Estimates for ideal, clean interfaces

crystal	functional	remark	interfacial work of separation [J m⁻²]
Pbcn Mo2C(010) on F-43m AgI(111)B	ML-predicted r²SCAN+rVV10	this method failed a lab check: work of separation	1.8
P-3m1 PdTe2(0001) on Fd-3m MgCu2(100)	ML-predicted r²SCAN+rVV10	-	1.73
zinc-blende BeTe(111)B on a cubic Mg2Sn(111) substrate	ML-predicted r²SCAN+rVV10	-	0.83
Cmcm Hf3AlN(021) on R-3m NaScO2(0001)	ML-predicted r²SCAN+rVV10	this method failed a lab check: work of separation	0.7
cubic Ge(110) on a tetragonal CuInS2(110) substrate	ML-predicted r²SCAN+rVV10	-	1.68
Fd-3m SrPd2(100) on P4/mmm FeNi(100)	ML-predicted r²SCAN+rVV10	-	2.68
hexagonal Mn5Ge3(10-10) on a cubic LuRh2(110) substrate	ML-predicted r²SCAN+rVV10	-	3.72
Pt3Sn(111) in contact with LaInO3(100)	ML-predicted r²SCAN+rVV10	this method failed a lab check: a work of adhesion's change between two substrates	1.43
rhombohedral SbI3(0001) on an orthorhombic La3TaO7(110) substrate	ML-predicted r²SCAN+rVV10	-	0.42
orthorhombic BaH2(001) on an orthorhombic CaBr2(100) substrate	ML-predicted r²SCAN+rVV10	-	0.54
Pm-3n W(100) on Fm-3m YP(100)	ML-predicted r²SCAN+rVV10	-	2.74
P4/mmm FePt(101) on R-3c AlF3(0001)	ML-predicted r²SCAN+rVV10	this method failed a lab check: work of separation	0.63
R-3 MnTiO3(0001) on C2/c ZnSiO3(100)	ML-predicted r²SCAN+rVV10	-	1.95
K(110) in contact with PbWO4(001)	ML-predicted r²SCAN+rVV10	this method failed a lab check: a work of adhesion's change between two substrates	0.85
hexagonal TiB2(0001) on an orthorhombic Gd3NbO7(111) substrate	ML-predicted r²SCAN+rVV10	this method failed a lab check: work of separation	2.92
hexagonal LiPd(10-10) on a cubic SrTl(111) substrate	ML-predicted r²SCAN+rVV10	-	2.13
Pb(001) in contact with BeO(11−20)	ML-predicted r²SCAN+rVV10	this method failed a lab check: a work of adhesion's change between two substrates	0.35
tetragonal AcOBr(001) on a cubic Ag3PO4(100) substrate	ML-predicted r²SCAN+rVV10	-	0.8
cubic HfRu(111) on a hexagonal TaSi2(10-11) substrate	ML-predicted r²SCAN+rVV10	-	5.04
Pnma TiB(001) on P6/mmm ZrB2(10-11)	ML-predicted r²SCAN+rVV10	-	3.76
fcc Cu(111) on an antifluorite Na2O(111) substrate	ML-predicted r²SCAN+rVV10	this method failed a lab check: work of separation	0.57
P4/mmm MnAl(001) on R-3m CsICl2(11-20)	ML-predicted r²SCAN+rVV10	this method failed a lab check: work of separation	1.27
CrB-type TaB(111) on an orthorhombic RuGa2(010) substrate	ML-predicted r²SCAN+rVV10	this method failed a lab check: work of separation	3.44
cubic Co2MnSi(111) on a trigonal La2O3(0001) substrate	ML-predicted r²SCAN+rVV10	this method failed a lab check: work of separation	2.22